Estimates for ideal, clean interfaces

Formula  Theory  Work of separation per unit area [J m⁻²]
CsCl-type SmRh (110)/tetragonal NbAs (103) interface  surrogate r2SCAN+rVV10  2.48